Machine-learning estimates, not calculations

1. K2PtCl4 (201) with a PtS (101) overlayer: surrogate r2SCAN+rVV10 ideal work of separation (W$_{sep}$) 0.5 J/m^2
2. Cmcm VB(001) on P-62m SrAs(10-10): surrogate r2SCAN+rVV10 (remark: this method failed a lab check: work of separation) ideal work of separation (W$_{sep}$) 2.2 J/m^2
3. Fm-3m NbN(100) with a Pm-3m SrMg(110) overlayer: surrogate r2SCAN+rVV10 ideal work of separation (W$_{sep}$) 1.5 J/m^2
4. Fm-3m HoTe(100) on Ibam SiSe2(010): surrogate r2SCAN+rVV10 (remark: this method failed a lab check: work of separation) ideal work of separation (W$_{sep}$) 0.6 J/m^2
5. Pm-3m ZrIr3(100) on Fm-3m Cu(111): surrogate r2SCAN+rVV10 ideal work of separation (W$_{sep}$) 4.1 J/m^2
6. Pm-3m MgAu(110) with a P6/mmm ThIr$_{5}$(0001) overlayer: surrogate r2SCAN+rVV10 ideal work of separation (W$_{sep}$) 3.5 J/m^2
7. Im-3m Ra(100) with a Fm-3m Al(111) overlayer: surrogate r2SCAN+rVV10 ideal work of separation (W$_{sep}$) 1 J/m^2
8. Fd-3m LiGa(100) on P63/mmc K3Bi(0001): surrogate r2SCAN+rVV10 (remark: this method failed a lab check: work of separation) ideal work of separation (W$_{sep}$) 0.6 J/m^2
9. Pm-3m TiRe(111) with a Fm-3m TaN(100) overlayer: surrogate r2SCAN+rVV10 ideal work of separation (W$_{sep}$) 4.4 J/m^2
10. Fd-3m C(100) with a P6$_{3}$/mmc GaS(0001) overlayer: surrogate r2SCAN+rVV10 ideal work of separation (W$_{sep}$) 0.7 J/m^2
11. Cr(110) on LaGaO$_{3}$(100): surrogate r2SCAN+rVV10 (remark: this method failed a lab check: a work of adhesion's change between two substrates) separation work 2.5 J/m^2
12. Fm-3m ZrN(100) with a Pmmn CuTe(001) overlayer: surrogate r2SCAN+rVV10 ideal work of separation (W$_{sep}$) 1.3 J/m^2
13. P-3m1 ZrSe$_{2}$(0001) with a P6$_{3}$/mmc TaS$_{2}$(0001) overlayer: surrogate r2SCAN+rVV10 (remark: this method failed a lab check: work of separation) ideal work of separation (W$_{sep}$) 0.3 J/m^2
14. Pm-3n Nb3Ge(111) on P-3m1 Ag2BaS2(0001): surrogate r2SCAN+rVV10 (remark: this method failed a lab check: work of separation) ideal work of separation (W$_{sep}$) 2.6 J/m^2
15. P4/mbm Hf3Si2(111) on Pm-3m MgPd(100): surrogate r2SCAN+rVV10 ideal work of separation (W$_{sep}$) 3.7 J/m^2
16. P213 CoSi(100) on I-4 Cu2ZnGeTe4(001): surrogate r2SCAN+rVV10 (remark: this method failed a lab check: work of separation) ideal work of separation (W$_{sep}$) 1.8 J/m^2
17. I-42m Cu$_{2}$HgSiTe$_{4}$(110) with a P6$_{3}$/mmc Os(10-10) overlayer: surrogate r2SCAN+rVV10 (remark: this method failed a lab check: work of separation) ideal work of separation (W$_{sep}$) 2.2 J/m^2
18. Pm-3m NbRh$_{3}$(100) with an Im-3m Nb(110) overlayer: surrogate r2SCAN+rVV10 ideal work of separation (W$_{sep}$) 5.5 J/m^2
19. I4/mmm Ba2ZrS4(001) on Fm-3m KCl(100): surrogate r2SCAN+rVV10 ideal work of separation (W$_{sep}$) 0.3 J/m^2
20. P6$_{3}$/mmc Tm(10-10) with a Pm-3m HoTl(110) overlayer: surrogate r2SCAN+rVV10 ideal work of separation (W$_{sep}$) 2.2 J/m^2
21. Na(110) on TiC(001): surrogate r2SCAN+rVV10 (remark: this method has passed no lab check, and failed one on pairs that react) separation work 0.9 J/m^2
22. Pm-3m PrHg(110) with a Fm-3m Pd(100) overlayer: surrogate r2SCAN+rVV10 ideal work of separation (W$_{sep}$) 3.8 J/m^2
23. K(110) on NaTaO$_{3}$(001): surrogate r2SCAN+rVV10 (remark: this method failed a lab check: a work of adhesion's change between two substrates) separation work 0.8 J/m^2
24. F-43m BeTe(100) with a Pnma SrHfO$_{3}$(101) overlayer: surrogate r2SCAN+rVV10 ideal work of separation (W$_{sep}$) 1.9 J/m^2
25. I4/mcm CuAl$_{2}$(110) with a P6$_{3}$/mmc Zn(0001) overlayer: surrogate r2SCAN+rVV10 ideal work of separation (W$_{sep}$) 1.6 J/m^2
26. P4$_{2}$/nmc ZrO$_{2}$(001) with a P4/nmm HfSiS(001) overlayer: surrogate r2SCAN+rVV10 (remark: this method failed a lab check: work of separation) ideal work of separation (W$_{sep}$) 2 J/m^2
27. P4/mcc TaTe$_{4}$(110) with an I4/mmm TaNi$_{2}$(001) overlayer: surrogate r2SCAN+rVV10 ideal work of separation (W$_{sep}$) 2.1 J/m^2
28. P4/nmm WO$_{3}$(001) with a Fm-3m Cs$_{2}$TeBr$_{6}$(100) overlayer: surrogate r2SCAN+rVV10 ideal work of separation (W$_{sep}$) 0.2 J/m^2
29. Immm Sr2PdO3(001) on Fm-3m HgF2(110): surrogate r2SCAN+rVV10 ideal work of separation (W$_{sep}$) 1.6 J/m^2
30. P6322 Ni3N(0001) on I4/mmm NbGa3(001): surrogate r2SCAN+rVV10 ideal work of separation (W$_{sep}$) 3.9 J/m^2
31. Fm-3m Ar(100) on Pnma CuSbS2(001): surrogate r2SCAN+rVV10 ideal work of separation (W$_{sep}$) 0.1 J/m^2
32. P63/mmc Mg(10-10) on P63/mmc Ti(10-11): surrogate r2SCAN+rVV10 ideal work of separation (W$_{sep}$) 2.6 J/m^2